Surrogate-model predictions

formula, functional, remark, interface separation energy [J/m^2]
Fe3Al (100)/RuO2 (110) junction, estimated r²SCAN+rVV10, -, 4.3
Fm-3m NiSi2(110) on P6/mmm LaGa2(0001), estimated r²SCAN+rVV10, -, 2.6
Sc2Se3 (001)/Si (110) junction, estimated r²SCAN+rVV10, -, 1.4
Sr2Nb5O9 (001)/MgO (100) junction, estimated r²SCAN+rVV10, this method failed a lab check: work of separation, 1.9
Ta3B2 (111)/BaCO3 (100) junction, estimated r²SCAN+rVV10, this method failed a lab check: work of separation, 1.1
InBi (001)/RhTe (10-10) junction, estimated r²SCAN+rVV10, -, 0.4
Im-3m Na(111) on Pm-3m AuZn(111), estimated r²SCAN+rVV10, -, 1.6
I4/mcm Fe2B(101) on P-62m Pd2Si(10-10), estimated r²SCAN+rVV10, -, 3.5
Bi (01-12)/rhombohedral Ga2O3 (10-11) junction, estimated r²SCAN+rVV10, this method failed a lab check: work of separation, 0.7
Ia-3 Sc2O3(110) on Pnma BaCO3(001), estimated r²SCAN+rVV10, -, 0.8
TaTe4 (100)/GdTaO4 (11-1) junction, estimated r²SCAN+rVV10, this method failed a lab check: work of separation, 0.3
TiSi2 (001) (Cmcm)/Fe2B (101) junction, estimated r²SCAN+rVV10, -, 3.7
TaS3 (10-1)/MnAs (10-11) junction, estimated r²SCAN+rVV10, -, 0.7
Al4CO4 (110)/LiRhO2 (0001) junction, estimated r²SCAN+rVV10, -, 1.5
Cmc21 MoP2(010) on Fm-3m LaH2(111), estimated r²SCAN+rVV10, -, 2
Zr (10-10)/ThSiO4 (110) junction, estimated r²SCAN+rVV10, this method failed a lab check: work of separation, 2